Estimated by a model fitted to DFT

We ran ML-HSE06 on Bi on C's site next to Cl on C's site in 3C-SiC and found that its binding energy (positive if they attract) (between neutral defects) is 0.49 eV.